Task: estimate the ML-r2SCAN+rVV10 result for the Mo(110)/SrO-terminated cubic perovskite-type SrTiO3(001) interface (remark: this method failed a lab check).
Answer: work of separation 1.05 J/m²

Task: estimate the ML-r2SCAN+rVV10 result for the Cu(001)/antifluorite-type Li2O(111) interface (remark: this method failed a lab check).
Answer: work of separation 0.67 J/m²

Task: estimate the ML-r2SCAN+rVV10 result for the Os(0001)/zircon-type ZrSiO4(101) interface (remark: this method failed a lab check).
Answer: work of separation 1.21 J/m²

Q: What does ML-r2SCAN+rVV10 give for W(110) on KCl(110) (rock salt structure) (remark: this method failed a lab check)?
A: The work of separation is 0.54 J/m².

Q: What does ML-r2SCAN+rVV10 give for NiAl(110) on LaScO3(001) (orthorhombic perovskite structure) (remark: this method failed a lab check)?
A: The work of separation is 1.47 J/m².

Task: estimate the ML-r2SCAN+rVV10 result for the Pt(111)/CuAl2-type Ta2B(101) interface (remark: this method failed a lab check).
Answer: work of separation 5.40 J/m²

Task: estimate the ML-r2SCAN+rVV10 result for Sr(111) on LaB6(111) (calcium hexaboride structure) (remark: this method failed a lab check).
Answer: work of separation 1.31 J/m²

Q: What does ML-r2SCAN+rVV10 give for the TiN(001)/rock salt-type VN(110) interface (remark: this method failed a lab check)?
A: The work of separation is 2.51 J/m².

Task: estimate the ML-r2SCAN+rVV10 result for Sb(0001) on V-ended SrVO3(001) (cubic perovskite structure) (remark: this method failed a lab check).
Answer: work of separation 0.54 J/m²

Task: estimate the ML-r2SCAN+rVV10 result for Al3Sc(111) on Ta-ended Ta2B(001) (CuAl2 structure) (remark: this method failed a lab check).
Answer: work of separation 3.76 J/m²

Q: What does ML-r2SCAN+rVV10 give for the Ag(111)/wurtzite-type BeO(10−10) interface (remark: this method failed a lab check)?
A: The work of separation is 0.55 J/m².

Q: What does ML-r2SCAN+rVV10 give for the K(110)/CuAl2-type Ta2Si(101) interface (remark: this method failed a lab check)?
A: The work of separation is 1.10 J/m².

Task: estimate the ML-r2SCAN+rVV10 result for the Rh(111)/Sr-terminated orthorhombic perovskite-type SrHfO3(101) interface (remark: this method failed a lab check).
Answer: work of separation 1.14 J/m²

Task: estimate the ML-r2SCAN+rVV10 result for the Ba(110)/Sr-terminated orthorhombic perovskite-type SrZrO3(101) interface (remark: this method failed a lab check).
Answer: work of separation 0.87 J/m²

Q: What does ML-r2SCAN+rVV10 give for the V(110)/calcium hexaboride-type LaB6(111) interface (remark: this method failed a lab check)?
A: The work of separation is 3.55 J/m².

Task: estimate the ML-r2SCAN+rVV10 result for Cd(0001) on ZrO2(001) (baddeleyite structure) (remark: this method failed a lab check).
Answer: work of separation 0.56 J/m²

Q: What does ML-r2SCAN+rVV10 give for the Ni(001)/wolframite-type MgWO4(−111) interface (remark: this method failed a lab check)?
A: The work of separation is 1.29 J/m².

Q: What does ML-r2SCAN+rVV10 give for Re(0001) on SiO2(100) (rutile structure) (remark: this method failed a lab check)?
A: The work of separation is 0.57 J/m².

Task: estimate the ML-r2SCAN+rVV10 result for the Co(0001)/molybdite-type MoO3(100) interface (remark: this method failed a lab check).
Answer: work of separation 1.13 J/m²

Task: estimate the ML-r2SCAN+rVV10 result for the RuAl(110)/Mg-terminated cubic perovskite-type KMgF3(001) interface (remark: this method failed a lab check).
Answer: work of separation 0.54 J/m²

Task: estimate the ML-r2SCAN+rVV10 result for Fe(110) on NbB(010) (CrB structure) (remark: this method failed a lab check).
Answer: work of separation 4.49 J/m²

Q: What does ML-r2SCAN+rVV10 give for the Fe(110)/FeB-type ZrSi(210) interface (remark: this method failed a lab check)?
A: The work of separation is 3.61 J/m².

Task: estimate the ML-r2SCAN+rVV10 result for the Mg(0001)/V-terminated 211 MAX-type V2AlC(0001) interface (remark: this method failed a lab check).
Answer: work of separation 2.76 J/m²

Task: estimate the ML-r2SCAN+rVV10 result for Re(0001) on Ga2O3(0001) (corundum structure) (remark: this method failed a lab check).
Answer: work of separation 1.47 J/m²

Q: What does ML-r2SCAN+rVV10 give for the Sb(0001)/Co2Si-type Ni2Si(100) interface (remark: this method failed a lab check)?
A: The work of separation is 1.48 J/m².

Task: estimate the ML-r2SCAN+rVV10 result for the RuAl(110)/TaN-terminated TaN(10−11) (tungsten carbide type) interface (remark: this method failed a lab check).
Answer: work of separation 3.67 J/m²

Q: What does ML-r2SCAN+rVV10 give for the Ce(001)/Sn-terminated 211 MAX-type Zr2SnC(0001) interface (remark: this method failed a lab check)?
A: The work of separation is 2.69 J/m².

Task: estimate the ML-r2SCAN+rVV10 result for Os(0001) on NbSi2(0001) (C40 structure) (remark: this method failed a lab check).
Answer: work of separation 5.35 J/m²

Q: What does ML-r2SCAN+rVV10 give for Ag(111) on TaSi2(0001) (C40 structure) (remark: this method failed a lab check)?
A: The work of separation is 2.35 J/m².

Task: estimate the ML-r2SCAN+rVV10 result for Al3Sc(111) on Sc-ended ScB2(0001) (aluminium diboride structure) (remark: this method failed a lab check).
Answer: work of separation 2.74 J/m²

Task: estimate the ML-r2SCAN+rVV10 result for the Os(0001)/matlockite-type BiOCl(001) interface (remark: this method failed a lab check).
Answer: work of separation 0.52 J/m²

Q: What does ML-r2SCAN+rVV10 give for the Ni(111)/Ti-terminated Mn5Si3-type Ti5Si3(10−11) interface (remark: this method failed a lab check)?
A: The work of separation is 4.28 J/m².